A fitted model's guesses for possibly hypothetical materials:

formula; symmetry; functional; E_coh with spin-orbit coupling [eV per atom]
RbCa4Sb2P; P4/mmm; ML-r²SCAN+rVV10; 3.41
Cu3CoTe2S2; #35; ML-DFT-r2SCAN; 3.45
Nb6Pt4WAu6; #187; ML-DFT-r2SCAN; 5.54
MgRh4In3; #164; ML-DFT-r2SCAN; 4.24
Ca8La16Ni7Ir; #107; ML-DFT-r2SCAN; 3.81
Ni3Sn2S2; #199; ML-DFT-r2SCAN; 3.97
LaZn5; #71; ML-DFT-r2SCAN; 2.24
Mg6GaSn2; #71; ML-DFT-r2SCAN; 2.26
MgRh2Al; #123; ML-DFT-r2SCAN; 4.84
Y6SnSb5; #12; ML-r²SCAN+rVV10; 4.82
AlNpO4; #65; ML-DFT-r2SCAN; 6.38
PdNi12Au3; P4/mmm; ML-DFT-r2SCAN; 4.27